Surrogate-model predictions

## wurtzite GaN (space group P63mc), nearest-neighbor pair of substitutional S on the N sublattice and a Re atom occupying a Ga site
ML-HSE06 results
binding energy of the pair in charge state +4: -1.95 eV

## polar orthorhombic HfO2, In on the Hf sublattice directly beside a vacant Hf site
ML-estimated HSE06 results
pair binding energy at total charge -2: 0.09 eV